Estimated by a model fitted to DFT

formula, theory, remark, result
RbAlF4(100) covered by VB2(10-12), ML-predicted r²SCAN+rVV10, this method failed a lab check: work of separation, work of interfacial separation 1.05 J m-2
ZnTe(111)B covered by FeNi3(111), ML-predicted r²SCAN+rVV10, this method failed a lab check: work of separation, work of interfacial separation 1.74 J m-2
Ag2F(01-11) covered by YSe(100), ML-predicted r²SCAN+rVV10, -, work of interfacial separation 2.21 J m-2
Bi2Se3(0001) covered by Bi2Se3O10(100), ML-predicted r²SCAN+rVV10, -, work of interfacial separation 0.19 J m-2
LiPb(11-20) covered by Ti3O(10-11), ML-predicted r²SCAN+rVV10, -, work of interfacial separation 2.03 J m-2
BaNb7O9(001) covered by CuAl2(110), ML-predicted r²SCAN+rVV10, -, work of interfacial separation 1.22 J m-2
I4/m Ta4N5(100) on C2/m Nb2Se(001), ML-predicted r²SCAN+rVV10, -, work of interfacial separation 1.73 J m-2
TiPtGe(110) covered by Hf5Te4(100), ML-predicted r²SCAN+rVV10, this method failed a lab check: work of separation, work of interfacial separation 1.51 J m-2
Ta2N(10-10) covered by Mo2C(010), ML-predicted r²SCAN+rVV10, -, work of interfacial separation 6.82 J m-2
P6/mmm YCu5(10-10) on P-3m1 NiTe2(0001), ML-predicted r²SCAN+rVV10, -, work of interfacial separation 2.05 J m-2
rhombohedral LaAlO3(01-12) covered by Zr3Ge(100), ML-predicted r²SCAN+rVV10, this method failed a lab check: work of separation, work of interfacial separation 1.93 J m-2
Bi2MgO6(101) covered by β-Co(110), ML-predicted r²SCAN+rVV10, this method failed a lab check: work of separation, work of interfacial separation 3.99 J m-2
Pd3S(001) covered by Ti5Se4(110), ML-predicted r²SCAN+rVV10, -, work of interfacial separation 1.66 J m-2
CoGe2(110) covered by ScPd3(110), ML-predicted r²SCAN+rVV10, -, work of interfacial separation 3.23 J m-2
HgCdO2(11-1) covered by NbSi2(10-10), ML-predicted r²SCAN+rVV10, this method failed a lab check: work of separation, work of interfacial separation 2.67 J m-2
MnSe(100) covered by Cu2HgGeS4(001), ML-predicted r²SCAN+rVV10, -, work of interfacial separation 0.82 J m-2
Fd-3m LiGa(111) on Fm-3m InTe(111), ML-predicted r²SCAN+rVV10, -, work of interfacial separation 1.2 J m-2
P63/mmc Ti(10-10) on I41/amd ScPO4(110), ML-predicted r²SCAN+rVV10, this method failed a lab check: work of separation, work of interfacial separation 1.97 J m-2
Ba2CaWO6(001) covered by TiC(100), ML-predicted r²SCAN+rVV10, this method failed a lab check: work of separation, work of interfacial separation 1.99 J m-2
tetragonal YSi2(101) covered by hexagonal Co(10-11), ML-predicted r²SCAN+rVV10, -, work of interfacial separation 3.7 J m-2
SrTiO3(100) covered by Er2O2Se(0001), ML-predicted r²SCAN+rVV10, -, work of interfacial separation 1.41 J m-2
ZnSnF6(01-12) covered by TmAu(111), ML-predicted r²SCAN+rVV10, this method failed a lab check: work of separation, work of interfacial separation 3.85 J m-2
trigonal SiO2(01-11) covered by LiPb(01-12), ML-predicted r²SCAN+rVV10, this method failed a lab check: work of separation, work of interfacial separation 1.49 J m-2
InTe(111) covered by TiTc(110), ML-predicted r²SCAN+rVV10, -, work of interfacial separation 2.19 J m-2
Pd(111)/Ta2C(0001), ML-predicted r²SCAN+rVV10, "this method has passed no lab check, and failed one on pairs that react", work of separation (WoS) 5.62 J m-2
P63/mmc Ti2InN(0001) on Pm-3m HoRh(110), ML-predicted r²SCAN+rVV10, -, work of interfacial separation 3.51 J m-2
NbB2(10-11) covered by Co2FeAl(100), ML-predicted r²SCAN+rVV10, -, work of interfacial separation 4.31 J m-2
Pm(0001) covered by YB2(10-11), ML-predicted r²SCAN+rVV10, -, work of interfacial separation 2.43 J m-2
hexagonal GaN(11-20) covered by SrZnO2(001), ML-predicted r²SCAN+rVV10, -, work of interfacial separation 1.63 J m-2
Ba2SnO4(001) covered by InN(11-20), ML-predicted r²SCAN+rVV10, -, work of interfacial separation 1.59 J m-2
ScRh3(111) covered by MoN(11-20), ML-predicted r²SCAN+rVV10, -, work of interfacial separation 4.32 J m-2
RuAl(110)/Ta2O5(100), ML-predicted r²SCAN+rVV10, this method failed a lab check: a work of adhesion's change between two substrates, work of separation (WoS) 1.5 J m-2